Values estimated by a neural network for possibly hypothetical materials (not simulated directly):

Calculations on CeGe6Se6S2 [R-3] with ML-DFT (PBEsol) yield an energy of formation of -0.45 eV per atom.